Rough figures, taken from calculations and perturbed at random

With approximate r²SCAN, we obtain for Na hopping between interstitial positions in rhombohedral lanthanum aluminate (1+ charge state) a three-dimensional migration energy of 1.46 eV.

Calculations on Cr hopping between interstitial positions in bulk 2H-molybdenum disulfide (1+ charge state, unpaired electrons: 5) with approximate HSE yield a migration energy in the (0 0 1) plane of 0.8 eV.

Calculations on Ti hopping between interstitial positions in monoclinic zirconia (2+ charge state) with approximate r²SCAN (remark: If the spin changes on the way, to 2 unpaired electrons, the barrier in HSE06 could be as low as 2.35 eV) yield a migration energy along [1 0 1] of 2.15 eV.

Calculations on Ar migration by the interstitial mechanism in SiC (space group P63mc) (4H, charge 0) with approximate r²SCAN (remark: At the highest saddle the closed shell isn't the lowest electronic state) yield a migration energy in the (0 0 1) plane of 2.13 eV.

Calculations on vacancy-assisted diffusion of substitutional O on Si sites in silicon (Si) (1- charge state, unpaired electrons: 1) with approximate HSE (remark: The program warned of excitonic_instability at the lowest form or on the highest hop, so an electronic state may not be the lowest; In HSE06 the form with 3 unpaired electrons is 0.09 eV lower, and its own barrier is 2.28 eV) yield a three-dimensional migration energy of 1.99 eV.

Calculations on Li hopping between interstitial positions in zincblende boron arsenide (1+ charge state) with approximate r²SCAN yield a three-dimensional migration energy of 0.93 eV.

With approximate HSE, we obtain for C hopping between interstitial positions in zinc oxide (ZnO) (4+ charge state) a migration energy in the (0 0 1) plane of 1.34 eV.

Calculations on Si hopping between interstitial positions in aluminum nitride (AlN) (neutral charge state) with approximate HSE yield a migration energy in the (0 0 1) plane of 0.99 eV.

With approximate r²SCAN, we obtain for P migration by the interstitial mechanism in GaSb (space group F-43m) (zinc-blende, charge +1) a three-dimensional migration energy of 0.59 eV.

Calculations on N hopping between interstitial positions in cuprite cuprous oxide (1- charge state) with approximate r²SCAN (remark: At the lowest form the closed shell isn't the lowest electronic state; In HSE06 the form with 2 unpaired electrons is 0.26 eV lower, and its own barrier is 1.32 eV) yield a three-dimensional migration energy of 1.29 eV.

With approximate HSE, we obtain for Zn hopping between interstitial positions in rutile titanium dioxide (2+ charge state) a migration energy along [0 0 1] of 0.24 eV.

With approximate HSE, we obtain for H migration by the interstitial mechanism in Ga2O3 (space group C2/m) (β-phase, charge +1) a migration energy along [0 1 0] of 0.89 eV.